All values below are estimates from a machine-learned model of what the named method would give, not calculations or measurements. Some random noise has been added.

[estimated HSE06] The binding energy E_b (neutral defects, positive means attraction) for a Ti_Ge-Li_Ge pair in germanium is 1.98 eV.
Applied to Au on Si's site next to S on Si's site in diamond cubic Si (Fd-3m), estimated HSE06 gives the binding energy of the complex (neutral pair from neutral constituents, energy released on pairing) as 2.20 eV.
In the estimated HSE06 description of Ba substituting for Si complexed with Cu substituting for Si (Ba_Si–Cu_Si) in zinc-blende Si₀.₅Ge₀.₅ (an ordered alloy), the binding energy of the complex (energy released on pairing) for neutral defects is about 1.0 eV.
Q: What is the estimated HSE06 binding energy of the complex (energy cost of separating the pair) for neutral defects for the C-Nb pair (C_i–Nb_i) in zinc-blende SiGe (No. 216, chemically ordered alloy)? A: 1.6 eV.
The table lists the estimated HSE06 pair binding energy for neutral pair from neutral constituents (positive means attraction) for hydrogen at the germanium position neighboring ruthenium in an interstitial position in zincblende SiGe (#216, chemically ordered alloy) as 3.53 eV.
The entry for interstitial aluminum held at the vacancy-dopant cluster Zn3V in Si (elemental silicon) (remark: all defects neutral) records the estimated HSE06 stepwise interstitial binding energy as about 3.2 eV.
Going by estimated HSE06, the binding energy Eb (neutral defects, > 0 is attractive) for the cobalt–gallium complex (Co_{Si}–Ga_{Si}) in zinc-blende Si₀.₅Ge₀.₅ (ordered alloy phase) should be 0.8 eV.
The value we adopt for the estimated HSE06 interstitial binding energy (relative to the existing neutral cluster and a distant neutral interstitial, positive if bound) of an interstitial nitrogen atom attached to the dopant-decorated vacancy Mg4V in diamond-cubic germanium (Fd-3m, no. 227) is 4.5 eV.
The association energy (positive means attraction) for neutral defects for the Mg–Fe complex (Mg_Si–Fe_i) in Si, according to estimated HSE06, is about 2.1 eV.
In the case of an interstitial scandium atom attached to the dopant-decorated vacancy Mg3V in diamond cubic silicon (Fd-3m) (remark: all defects neutral), the incremental interstitial binding energy from estimated HSE06 is about 2.0 eV.
Entry for a vacancy with one As and two Te on neighbouring lattice sites in diamond-cubic Ge (Fd-3m): estimated HSE06 total complex binding energy (summed formation energies of the neutral constituents minus that of the neutral cluster) = 5.9 eV.
Q: What is the estimated HSE06 interstitial detachment energy (cost of moving the added interstitial far from the cluster, all species neutral) for the vacancy-dopant cluster S4V in diamond-cubic germanium (#227) after capturing a single zirconium interstitial? A: about 2.8 eV.
The estimated HSE06 result for the pairing energy (neutral defects, energy cost of separating the pair) of Fe on Ge's site next to interstitial Ag in diamond-cubic Ge (Fd-3m) is about 1.69 eV.
Using estimated HSE06, we find that the stepwise interstitial binding energy for the N_i defect held at the dopant-decorated vacancy Mg3V in diamond cubic Si (Fd-3m) (remark: all defects neutral) is 4.1 eV.
Here the pairing energy (positive means attraction) for neutral pair from neutral constituents for the Bi(Si)-Ni(Si) complex in silicon is given by estimated HSE06 as 1.4 eV.
